Estimates for ideal, clean interfaces

| compound | method | remark | work of separation [J/m²] |
|---|---|---|---|
| P-6m2 ZrTe(11-20) on Cmce Ga(001) | estimated r²SCAN+rVV10 | - | 1.36 |
| Os(0001) on TaB(111) (CrB structure) | estimated r²SCAN+rVV10 | this method has passed no lab check, and failed one on pairs that react | 5.45 |
| MoSi₂(101) grown on WC(101̄0) | estimated r²SCAN+rVV10 | - | 3.8 |
| NiSb(101̄1) grown on Ta₂C(011̄1) | estimated r²SCAN+rVV10 | - | 3.11 |
| Fm-3m Ca(100) on P4/nmm SrHBr(001) | estimated r²SCAN+rVV10 | this method failed a lab check: work of separation | 0.25 |
| ScB₁₂(111) grown on NaI(110) | estimated r²SCAN+rVV10 | this method failed a lab check: work of separation | 0.43 |
| YIr₂(111) grown on YPt₂(111) | estimated r²SCAN+rVV10 | - | 4.86 |
| Pt(110) grown on hexagonal CdSe(112̄0) | estimated r²SCAN+rVV10 | this method failed a lab check: work of separation | 1.92 |
| ZrSi₂(010) grown on Cu₂ZnGeS₄(001) | estimated r²SCAN+rVV10 | this method failed a lab check: work of separation | 2.04 |
| Fe(111) grown on LaH₂(111) | estimated r²SCAN+rVV10 | - | 2.89 |
| GaAsO₄(0001) grown on La₄Ti₃O₁₂(0001) | estimated r²SCAN+rVV10 | - | 1.97 |
| Na(110) grown on AgBr(100) | estimated r²SCAN+rVV10 | this method failed a lab check: work of separation | 1.3 |
| Fm-3m ZrO2(110) on Pnma Cs2S(100) | estimated r²SCAN+rVV10 | - | 0.58 |
| I4/mmm Tb2O2Te(103) on Cmcm DyCl3(010) | estimated r²SCAN+rVV10 | - | 0.82 |
| Ti(0001) grown on Gd₂BiO₂(101) | estimated r²SCAN+rVV10 | - | 2.92 |
| Cu₃Sn(001) grown on HgF₂(111) | estimated r²SCAN+rVV10 | this method failed a lab check: work of separation | 1.32 |
| BiOI(001) grown on Na₂S(111) | estimated r²SCAN+rVV10 | - | 0.25 |
| Cu(111) grown on TiRe(110) | estimated r²SCAN+rVV10 | - | 4.25 |
| Ni₃Se₂(101̄1) grown on PdSb₂(100) | estimated r²SCAN+rVV10 | - | 0.87 |
| LaSn₃(110) grown on InS(100) | estimated r²SCAN+rVV10 | this method failed a lab check: work of separation | 1.01 |
| ZrTe(101̄0) grown on RuO₂(100) | estimated r²SCAN+rVV10 | - | 0.44 |
| Co₂MnGa(100) grown on CaHI(001) | estimated r²SCAN+rVV10 | this method failed a lab check: work of separation | 0.61 |
| Ru(101̄1) grown on Ir₂P(110) | estimated r²SCAN+rVV10 | - | 4.81 |
| MnAl(001) grown on BaGeO₃(001) | estimated r²SCAN+rVV10 | this method failed a lab check: work of separation | 0.9 |
| Pd₇Se₄(100) grown on IrSi(011) | estimated r²SCAN+rVV10 | - | 2.46 |
| LaNi₂(100) grown on Mo₃Ga(111) | estimated r²SCAN+rVV10 | - | 3.67 |
| Pmc21 ScAlN2(100) [wurtzite (11-20)] on I41/amd BaCu2O2(100) | estimated r²SCAN+rVV10 | - | 2.24 |
| Pb(111) coating on KCl(110) | estimated r²SCAN+rVV10 | this method failed a lab check: a work of adhesion's change between two substrates | 0.29 |
| Ti(0001) grown on SrGa₄(112) | estimated r²SCAN+rVV10 | - | 2.76 |
| WC(112̄0) grown on IrGe(011) | estimated r²SCAN+rVV10 | - | 3.34 |
| Ta₂Si(101) grown on SrMg₂As₂(0001) | estimated r²SCAN+rVV10 | this method failed a lab check: work of separation | 1.84 |
| Tl(101̄0) grown on ZnCO₃(101̄4) | estimated r²SCAN+rVV10 | this method failed a lab check: work of separation | 0.48 |